## ZrNiCr$_2$O$_8$ [P2$_1$]
ML-r2SCAN+U+rVV10 results
saturation magnetic polarisation J$_s$: 0.177 T

## La3TaN [P63/mmc]
ML-r2SCAN+rVV10 results
reflectivity at 633 nm: 61.0 %